Estimates from a network trained on simulations for possibly hypothetical materials (not calculations):

We ran ML-r2SCAN with spin–orbit coupling on C2H6O6S2Zn (Cc) and found that its spin splitting of the conduction band is 0.0 meV. We ran ML-r2SCAN with spin–orbit coupling on RbCa2Bi2IrS8O3 (P21/c) and found that its spin splitting of the conduction band is 0.0 meV. We ran ML-r2SCAN with spin–orbit coupling on K2O15ScTa5 (P4/mbm) and found that its spin splitting of the conduction band is 0.0 meV. When BiLaMgS6Sr (Pc) is calculated with ML-r2SCAN with spin–orbit coupling, the spin splitting of the conduction band is 8.2 meV. We ran ML-r2SCAN with spin–orbit coupling on K4Ba4Bi3P3O18 (Cmcm) and found that its spin splitting of the conduction band is 0.0 meV. We ran ML-r2SCAN with spin–orbit coupling on Cl6KNa2Y (C2) and found that its spin splitting of the conduction band is 0.4 meV. We ran ML-r2SCAN with spin–orbit coupling on NaO4PtRh (Imma) and found that its spin splitting of the conduction band is 0.0 meV. We ran ML-r2SCAN with spin–orbit coupling on TlGaGeF6 (C2) and found that its spin splitting of the conduction band is 77.5 meV. We ran ML-r2SCAN with spin–orbit coupling on Ba6Bi3NbO18Ta2 (P3) and found that its spin splitting of the conduction band is 51.2 meV. We ran ML-r2SCAN with spin–orbit coupling on Cs2LiGa(CN)6 (P21/c) and found that its spin splitting of the conduction band is 0.0 meV. When C2H7BF4N4O (P2_1/c) is calculated with ML-r2SCAN with spin–orbit coupling, the spin splitting of the conduction band is 0.0 meV. When CCeKO7V (P2_1) is calculated with ML-r2SCAN with spin–orbit coupling, the spin splitting of the conduction band is 1.2 meV. When F4Tl (C2/m) is calculated with ML-r2SCAN with spin–orbit coupling, the spin splitting of the conduction band is 0.0 meV. When O26Ra3Si4Ta6 (P-62m) is calculated with ML-r2SCAN with spin–orbit coupling, the spin splitting of the conduction band is 0.0 meV. We ran ML-r2SCAN with spin–orbit coupling on BiRb2ScTe4 (P2/m) and found that its spin splitting of the conduction band is 0.0 meV. When CuKLa2S4 (Cmcm) is calculated with ML-r2SCAN with spin–orbit coupling, the spin splitting of the conduction band is 0.0 meV. When ordered ZnTe0.2S0.8 (I-4) is calculated with ML-r2SCAN with spin–orbit coupling, the spin splitting of the conduction band is 0.0 meV. We ran ML-r2SCAN with spin–orbit coupling on Cl15Cs3IrTl3 (Cm) and found that its spin splitting of the conduction band is 0.2 meV. When Ag3Cl4Na (I-42m) is calculated with ML-r2SCAN with spin–orbit coupling, the spin splitting of the conduction band is 0.1 meV. We ran ML-r2SCAN with spin–orbit coupling on BRbSe2 (R-3c) and found that its spin splitting of the conduction band is 0.0 meV. When LaSF (P63/mmc) is calculated with ML-r2SCAN with spin–orbit coupling, the spin splitting of the conduction band is 0.0 meV. When As2SSeTe (P2_1/m) is calculated with ML-r2SCAN with spin–orbit coupling, the spin splitting of the conduction band is 0.0 meV. When Au2CaF8 (I-4) is calculated with ML-r2SCAN with spin–orbit coupling, the spin splitting of the conduction band is 1.8 meV. We ran ML-r2SCAN with spin–orbit coupling on ABW-type AlCsO4Si and found that its spin splitting of the conduction band is 0.0 meV. We ran ML-r2SCAN with spin–orbit coupling on Na4AgCl5 (I4/m) and found that its spin splitting of the conduction band is 0.0 meV. We ran ML-r2SCAN with spin–orbit coupling on Cl6KNa2Sc (R3) and found that its spin splitting of the conduction band is 3.7 meV. When ordered CdTe0.25Se0.75 (P-43m) is calculated with ML-r2SCAN with spin–orbit coupling, the spin splitting of the conduction band is 0.0 meV. When ClLi3S3Te (R3m) is calculated with ML-r2SCAN with spin–orbit coupling, the spin splitting of the conduction band is 11.8 meV. We ran ML-r2SCAN with spin–orbit coupling on K2Se5 (C2/m) and found that its spin splitting of the conduction band is 0.0 meV. When AgLi2PSe4 (I-42m) is calculated with ML-r2SCAN with spin–orbit coupling, the spin splitting of the conduction band is 0.0 meV. We ran ML-r2SCAN with spin–orbit coupling on ordered SrTe0.75Se0.25 (Pmmm) and found that its spin splitting of the conduction band is 0.0 meV. When K2O8Se2Sr (R-3m) is calculated with ML-r2SCAN with spin–orbit coupling, the spin splitting of the conduction band is 0.0 meV.